Surrogate-model predictions

cubic TiIr3(110)/cubic NdHg(111) junction
functional: estimated r²SCAN+rVV10
work of separation (WoS): 3.8 J m-2

CrB-structured NbB(010)–Cr(110) interface
functional: estimated r²SCAN+rVV10
remark: this method has passed no lab check, and failed one on pairs that react
interfacial cleavage energy: 4.1 J m-2

cubic ZnRh2O4(100)/cubic InP(100) junction
functional: estimated r²SCAN+rVV10
work of separation (WoS): 3 J m-2

monoclinic Ni3Sn4(100)/orthorhombic AlInN2(110) [wurtzite (10-10)] junction
functional: estimated r²SCAN+rVV10
remark: this method failed a lab check: work of separation
work of separation (WoS): 2 J m-2